Surrogate-model predictions

baddeleyite (ZrO2), complex formed by a carbon interstitial defect and interstitial oxygen (C(i)–O(i)); ML-predicted HSE; binding energy of the complex (positive = bound) for neutral defects 2.63 eV